# Surrogate-model predictions for real and hypothetical materials

## Ti2AlC/3C-SiC(001) interface
ML-r²SCAN with HSE06 band edges results
remark: this method failed a lab check
electron barrier: 0.20 eV

## Zr2Cu/β-Ga2O3(100) interface
ML-r²SCAN with HSE06 band edges results
remark: this method failed a lab check
electron barrier: 0.10 eV

## WNi4/InGaAs2(110) interface
ML-r²SCAN with HSE06 band edges results
remark: this method failed a lab check
electron barrier: -0.09 eV

## MoNi3/Ge(001) interface
ML-r²SCAN with HSE06 band edges results
remark: this method failed a lab check
electron barrier: 0.58 eV

## ScPt/diamond(001) interface
ML-r²SCAN with HSE06 band edges results
remark: this method failed a lab check
electron barrier: 4.37 eV

## C49-TiSi2/N-terminated diamond(110) interface
ML-r²SCAN with HSE06 band edges results
remark: this method failed a lab check
electron barrier: 2.72 eV

## Ag3Sn/GaAs(110) interface
ML-r²SCAN with HSE06 band edges results
remark: this method failed a lab check
electron barrier: 0.80 eV

## VGe2 on InAlAs2(001)
ML-r²SCAN with HSE06 band edges results
remark: this method failed a lab check
electron barrier: 0.56 eV